Machine-learning estimates for real and hypothetical materials (not first-principles results)

When a cubic Mg2Ge(110)/hexagonal CdSe(0001)A junction, fit 2 is calculated with ML-r²SCAN+rVV10 (remark: this method failed a lab check), the work of separation is 1.0 J/m².

When the interface between Ni3Si and 3C-SiC(110) is calculated with ML-r²SCAN with HSE06 band edges (remark: this method failed a lab check), the electron barrier is 0.6 eV.

We ran an ML model of the study of a defect (r²SCAN, against HSE06's band edges, with one trapped carrier's self-interaction removed) on the P interstitial in CaSiO3 in C2/c (remark: further charges may be stable) and found that its defect's formation energy in mid-gap, under the growth that favours it is 3.6 eV.

When Rh(001) on InTaO4(010) (wolframite structure) is calculated with ML-r²SCAN+rVV10 (remark: this method failed a lab check), the work of separation is 1.7 J/m².

We ran ML-r²SCAN+rVV10 with HSE06 band edges on an As-on-Ge antisite defect in chalcopyrite MgGeAs2 (remark: further charges may be stable) and found that its transition level above valence band (+1/0) is 1.0 eV.

We ran ML-r²SCAN on the Gd2LuAlO6(100) surface in P2_1/c and found that its surface energy is 1.4 J/m2.

When the interface between CaAu5 and 6H-SiC(000-1) is calculated with ML-r²SCAN with HSE06 band edges (remark: this method failed a lab check), the electron barrier is 0.9 eV.

When a bcc Na(110)/ferroelectric orthorhombic ZrO2(110) junction is calculated with ML-r²SCAN+rVV10 (remark: this method failed a lab check), the work of separation is 1.0 J/m².

We ran ML-HSE06+SOC on In0.125Ga0.875As0.875P0.125/Al0.375Ga0.625As0.75P0.25, pseudomorphic on GaAs(001) (remark: this method failed a lab check) and found that its hole barrier from the first layer into the second is 0.3 eV.

We ran ML-GGA-PBEsol on Lu3Si3BO5 in Amm2 and found that its shear modulus is 69 GPa.

We ran ML-HSE on ordered Rb0.5Na2.5As in Immm and found that its estimated band gap is 0.4 eV.

When a-Si0.6Zr0.4O2/Ge is calculated with ML-r²SCAN with hybrid band edges (remark: a learned potential made the glass; this method failed a lab check), the electron barrier is 3.4 eV.

When melt-quenched amorphous Se48Sb25Ge18Si9 is calculated with ML-r²SCAN+rVV10 (remark: a learned potential made the glass), the Young's modulus is 23 GPa.

When CsSrUBr6 in P-31c is calculated with ML-r²SCAN+U+rVV10 and HSE06, the electronic permittivity is 2.7.

We ran ML-HSE on K2CO3 in C2/c and found that its electronic permittivity is 2.2.

When the Sr2CoMoO6(10-1) surface in P-1 (from the bulk band edges) is calculated with ML-r²SCAN+U, the ionization energy is 5.0 eV.

When Al2In4Se3S6 in Pnma is calculated with ML-HSE06+D3, the estimated band gap is 2.2 eV.

When monolayer HfS2 on Re(0001) is calculated with ML-r²SCAN+rVV10, the unrelaxed work of separation is 1.4 J/m².

We ran ML-r²SCAN+rVV10 on La7ScGe4Se4 in Pm and found that its estimated band gap is 0.0 eV.

We ran ML-r²SCAN on a crystalline Mo3HfN4 gate on a-HfSiO4 (remark: a learned potential made the glass; this method failed a lab check) and found that its effective work function is 4.0 eV.

When C12F18Cl8O2 in P-1 is calculated with ML-r²SCAN+rVV10, the mean electron mass is 9 m_e.

When the interface between HfH2 and Ge(110) is calculated with ML-r²SCAN with HSE06 band edges (remark: this method failed a lab check), the electron barrier is 0.5 eV.

We ran ML-r²SCAN on a learned potential's paths on vacancy-mediated O self-diffusion in NiIn2O5 in C2/c (ion charge: -2, path: the easiest) and found that its migration barrier is 1.0 eV.

When YCuTeS in R3 is calculated with ML-HSE, the energy of formation is -1.3 eV/atom.